Properties predicted by machine learning for materials that may not exist (not simulated directly):

- monoclinic Gd2GaCoO6 (space group P2_1/c): ML-HSE06 hybrid DFT predicted band gap 3.99 eV